ML-r2SCAN meta-GGA gives a dilute Ru dopant in V in Im3̄m, no. 229 a heat of solution from its element of -1.3 eV.

ML-r2SCAN meta-GGA predicts that a dilute Si dopant in Al has a heat of solution from its element of 0.7 eV.

ML-r2SCAN meta-GGA predicts that a dilute Ta solute in Ru in P63/mmc has a heat of solution from its element of -0.7 eV.

ML-r2SCAN meta-GGA gives a dilute Ta dopant in Fe in Fm3̄m, no. 225 a heat of solution from its element of -0.1 eV.

ML-r2SCAN meta-GGA gives a dilute Ca solute in Ir in Fm-3m a heat of solution from its element of 0.8 eV.

ML-r2SCAN+rVV10 predicts that a dilute Sn solute in Bi in R-3m has a heat of solution from its element of 0.2 eV.

ML-r2SCAN meta-GGA gives a dilute Ca dopant in fcc Sc a heat of solution from its element of 1.0 eV.

ML-r2SCAN meta-GGA gives a dilute Ni dopant in Zr in P6₃/mmc, no. 194 a heat of solution from its element of 0.6 eV.

ML-r2SCAN meta-GGA predicts that a dilute Ge dopant in Ga in I4₁/amd, no. 141 has a heat of solution from its element of 0.5 eV.

ML-r2SCAN meta-GGA gives a dilute Sb dopant in Mo a heat of solution from its element of 0.7 eV.

ML-r2SCAN meta-GGA gives a dilute Ti dopant in Nb in P6₃/mmc, no. 194 a heat of solution from its element of 0.0 eV.

ML-r2SCAN meta-GGA predicts that a dilute Mg solute in Hf in P63/mmc has a heat of solution from its element of 0.4 eV.